# Predictions of a model fitted to DFT (not first-principles results)

1. a-Zr–Fe (58 at.% Zr and 42 at.% Fe): ML-DFT-r2SCAN (remark: a learned potential made the glass) formation energy per atom 0.07 eV/atom
2. a-Nb–Ag (77 at.% Nb and 23 at.% Ag): ML-DFT-r2SCAN (remark: a learned potential made the glass) formation energy per atom 0.30 eV/atom
3. amorphous Hf94Al6 oxynitride with 35% N: ML-r²SCAN+rVV10 (remark: a learned potential made the glass) formation energy per atom -2.97 eV/atom
4. non-crystalline Si-W-O-N (cation ratio Si:W = 98:2, N/(N+O) = 0.18): ML-r²SCAN+rVV10 (remark: a learned potential made the glass) formation energy per atom -2.53 eV/atom
5. non-crystalline BTiZrHfOx (B:Ti:Zr:Hf = 41:32:21:6): ML-r²SCAN+rVV10 (remark: a learned potential made the glass) formation energy per atom -3.10 eV/atom
6. non-crystalline ScMgBOx (Sc:Mg:B = 63:29:8): ML-r²SCAN+rVV10 (remark: a learned potential made the glass) formation energy per atom -3.45 eV/atom
7. non-crystalline GeZnSiGaOx (Ge:Zn:Si:Ga = 44:29:18:9): ML-r²SCAN+rVV10 (remark: a learned potential made the glass) formation energy per atom -1.95 eV/atom
8. non-crystalline Ge–As–Te–Se (14 at.% Ge, 26 at.% As, 48 at.% Te and 12 at.% Se): ML-r²SCAN+rVV10 (remark: a learned potential made the glass) formation energy per atom 0.05 eV/atom
9. non-crystalline Si-Nb-Pb-O-N (cation ratio Si:Nb:Pb = 72:23:5, N/(N+O) = 0.09): ML-r²SCAN+rVV10 (remark: a learned potential made the glass) formation energy per atom -2.70 eV/atom
10. amorphous Al28In21Se51: ML-r²SCAN+rVV10 (remark: a learned potential made the glass) formation energy per atom -0.79 eV/atom
11. a-Ni–W–Cu (68 at.% Ni, 25 at.% W and 7 at.% Cu): ML-DFT-r2SCAN (remark: a learned potential made the glass) formation energy per atom 0.14 eV/atom
12. amorphous P39Si35B16Ti10 oxynitride with 42% N: ML-r²SCAN+rVV10 (remark: a learned potential made the glass) formation energy per atom -1.93 eV/atom
13. amorphous P61Ca39: ML-DFT-r2SCAN (remark: a learned potential made the glass) formation energy per atom -0.83 eV/atom
14. amorphous Mo76Ti13Y11: ML-DFT-r2SCAN (remark: a learned potential made the glass) formation energy per atom 0.28 eV/atom
15. amorphous Ti90Sr10 oxide: ML-r²SCAN+rVV10 (remark: a learned potential made the glass) formation energy per atom -3.33 eV/atom
16. amorphous C50N14Si36 at 3.079 g/cm³: ML-r²SCAN+rVV10 (remark: a learned potential made the glass) formation energy per atom 0.08 eV/atom